Rough figures, taken from calculations and perturbed at random.

Property: binding energy (neutral pair from neutral constituents, positive means attraction); system: a complex of F at an interstitial site and B at a substitutional site (F_{i}–B_{Ge}) in alpha-Ge; approximate HSE06 hybrid DFT value: 0.9 eV.
In the case of the interface between In0.5Al0.5As and the In0.5Ga0.5As(001) substrate, the barrier height for holes going from In0.5Al0.5As to In0.5Ga0.5As from approximate HSE06 hybrid DFT is about -0.3 eV.
Property: Em (3D); system: diffusion of B-site In via B vacancies in zincblende BN (q=-3); approximate r2SCAN meta-GGA value: 3.3 eV.
For a Σ5(210) grain boundary in Cu with O at interstitial site 2 (2-fold supercell), the approximate r2SCAN meta-GGA segregation energy per defect is -1.09 eV.
The predicted binding energy (C_{Al}′ + Cl_{O}^• ⇌ (C_{Al}–Cl_{O})^×, positive means attraction) for a complex of Cl on the O site and C on the Al site (ClO–CAl) in alpha-Al2O3 (remark: C_Al–Cl_O can rearrange into a lower defect), using approximate HSE06 hybrid DFT, is 1.34 eV.
For the P-3m1 ZrSe2(0001)/F-43m AlP(111)A interface, approximate r2SCAN+rVV10 with HSE06 band edges gives the barrier height for electrons going from AlP to ZrSe2 as -1.84 eV.
Approximate HSE06 hybrid DFT binding energy (neutral pair from neutral constituents, positive means attraction) for a complex of antisite C on the Si sublattice and antisite C on the Si sublattice (CSi–CSi) in 4H-SiC (P63mc): about 0.19 eV.
The value we adopt for the approximate HSE06 hybrid DFT substitutional impurity energy on the arsenic site in the bulk region of Al0.5Ga0.5As, referenced to the principal interface site of oxygen substituted for arsenic at the interface of Al0.5Ga0.5As grown on GaAs(001) (1.56×10¹⁴ cm⁻²) is about 0.02 eV.
According to approximate HSE06 + spin-orbit coupling, the barrier height for holes going from In0.0625Al0.75Ga0.1875N to GaN for In0.0625Al0.75Ga0.1875N/GaN on GaN(0001) (remark: this method failed a lab check: barrier for holes) equals about -0.41 eV.
The Ec − EF at the interface for Pnnm NiSb2(110) deposited on P212121 As2O5(101) (remark: this method failed a lab check: a barrier's change between two metals on one substrate), according to approximate r2SCAN+rVV10 with HSE06 band edges, is 0.2 eV.
Q: What is the approximate r2SCAN meta-GGA minimum segregation energy for Ir dissolved in Ag at 550 K? A: about 0.3 eV.
Within the approximate HSE06 hybrid DFT approximation, the energy of the highest-lying transition state in which the impurity atom moves for diffusion of O-site S via O vacancies in α-quartz GeO2 (q=+2) takes the value about 1.9 eV.
Entry for Li migration by the interstitial mechanism in CdTe (F-43m, zinc-blende, charge +1): approximate r2SCAN meta-GGA Em (3D) = 0.63 eV.
The entry for a complex of F at an interstitial site and Mg on the Zr site (F_{i}–Mg_{Zr}) in m-ZrO2 (remark: Mg_Zr–F_i(-1) can rearrange into a lower defect; Mg_Zr–F_i can rearrange into a lower defect) records the approximate r2SCAN meta-GGA E(3−/−) - E_VBM as about 1.3 eV.
For the P-3m1 CaMg2N2(10-11)/P63mc BeO(10-10) interface, the barrier height for holes going from CaMg2N2 to BeO at the approximate r2SCAN+rVV10 with HSE06 band edges level of theory is 4.18 eV.
